Surrogate-model predictions

crystal	theory	remark	work of separation [J/m²]
Mo3Si (100)/MoSi2 (001)	surrogate r²SCAN+rVV10	-	4.23
BaPd (111)/MoC (11-20)	surrogate r²SCAN+rVV10	-	2.27
Ni3Sn4 (001)/CaZn2As2 (10-11)	surrogate r²SCAN+rVV10	this method failed a lab check: work of separation	0.91
P-3m1 Sc2C(0001) on Cmcm YGe(010)	surrogate r²SCAN+rVV10	-	2.64
Ti2N (110)/Ag (111)	surrogate r²SCAN+rVV10	-	2.64
Pm-3m TiIr3(100) on P-3m1 Nd2O3(0001)	surrogate r²SCAN+rVV10	this method failed a lab check: work of separation	1.95
LiZn (111)/CdCl2 (0001)	surrogate r²SCAN+rVV10	this method failed a lab check: work of separation	0.41
Ni3P (110)/K2O (110)	surrogate r²SCAN+rVV10	this method failed a lab check: work of separation	1.03
Pmn21 Ag3AsS4(010) on Fm-3m Mg2Si(111)	surrogate r²SCAN+rVV10	-	1.2
NbAu2 (10-11)/TiSi2 (001) [Cmcm]	surrogate r²SCAN+rVV10	-	3.13
KCl (110)/Li3N (10-10)	surrogate r²SCAN+rVV10	-	0.35
LaZn5 (10-10)/TiSb2 (101)	surrogate r²SCAN+rVV10	-	2.1